Estimates from a network trained on simulations (not first-principles results):

When K3Ba3NaSr9Np4O24 (space group P-1) is calculated with ML-DFT-r2SCAN, the zero point energy is 46 meV/atom. We ran ML-r2SCAN+rVV10 with HSE06 band edges on a film of I-43d Bi₄Ge₃O₁₂(100) on Pm-3m SrMnO₃(100) and found that its conduction offset (film less substrate) is 2.4 eV.